Estimated by a model fitted to DFT

formula	functional	remark	work of separation [J/m2]
film of cubic HoTl(110) on orthorhombic Ir2Si(100)	ML-estimated r2SCAN+rVV10	-	3.93
film of cubic SrO(100) on cubic Cu3VS4(110)	ML-estimated r2SCAN+rVV10	-	0.92
tugarinovite-structured WO2(100)/Al(001) interface	ML-estimated r2SCAN+rVV10	this method has passed no lab check, and failed one on pairs that react	2.08
Fd-3m ScNi2(100) on Fd-3m Y2Ti2O7(100)	ML-estimated r2SCAN+rVV10	this method failed a lab check: work of separation	2.7
film of tetragonal Hf3Te2(001) on cubic KZnF3(100)	ML-estimated r2SCAN+rVV10	this method failed a lab check: work of separation	0.43
film of monoclinic ZrTe3(10-1) on L21 Co2MnGe(110)	ML-estimated r2SCAN+rVV10	-	1.72
film of cubic C(100) on cubic ZnS(100)	ML-estimated r2SCAN+rVV10	-	2.95
film of tetragonal MoSi2(101) on orthorhombic Sr2Si(001)	ML-estimated r2SCAN+rVV10	this method failed a lab check: work of separation	1.89